{"compound": "Tl(0001) contact to single-layer arsenene", "method": "ML-r²SCAN+rVV10", "unrelaxed work of separation W_sep [J/m^2]": 0.48}
{"compound": "SrY7Ga16Ru7RhAu7", "space_group": "I-4m2, No. 119", "method": "ML-DFT (r2SCAN)", "free-carrier plasma frequency [eV]": 2.64}
{"compound": "Mg(10-10) contact to single-layer α-In2Se3 (tetrahedral In down)", "method": "ML-r²SCAN+rVV10", "unrelaxed work of separation W_sep [J/m^2]": 1.10}
{"compound": "amorphous Ge0.25As0.3Se0.45", "method": "ML-r²SCAN+D3", "remark": "a learned potential made the glass", "estimated bandgap energy with band tails omitted [eV]": 1.48}
{"compound": "Ga2ZnFe", "space_group": "Pmm2", "method": "ML-DFT (r2SCAN)", "bulk modulus B [GPa]": 95}
{"compound": "ZnOsTe4", "space_group": "P21212, No. 18", "method": "ML-hybrid DFT (HSE06)", "estimated bandgap energy [eV]": 0.85}
{"compound": "C2/m MgMoO4(010) on Pna21 CdP2(100)", "method": "ML-r²SCAN+rVV10 with HSE06 band edges", "valence band offset of MgMoO4 with respect to CdP2 [eV]": -3.33}
{"compound": "PbSnO3–Ca0.5Pb0.5HfO3 heterointerface, pseudomorphic on SrTiO3(001)", "method": "an ML model of a dielectric-dependent hybrid + spin-orbit coupling", "remark": "this method failed a lab check", "conduction band offset of Ca0.5Pb0.5HfO3 with respect to PbSnO3 [eV]": 1.78}